Surrogate-model predictions

At the estimated r2SCAN+rVV10 level, a WC-type ZrTe(11$\bar{2}$0)/orthorhombic AuSn$_4$(001) junction shows a work of separation of 1.2 J/m².
According to estimated r2SCAN+rVV10, the V-terminated V$_3$Si(111)–Co(0001) interface (remark: this method has passed no lab check, and failed one on pairs that react) has a work of separation of 4.4 J/m².